Calculated results with some random noise added

## Hf0.5Zr0.5O2 in hafnia's polar orthorhombic form, with Hf and Zr in alternate (001) planes, N occupying one O site paired with Sc at a site normally held by Hf at nearest-neighbour distance
approximate HSE06 results
charge-conserving binding energy for N_O(+1) + Sc_Hf(-1) → N_O–Sc_Hf(0): 0.61 eV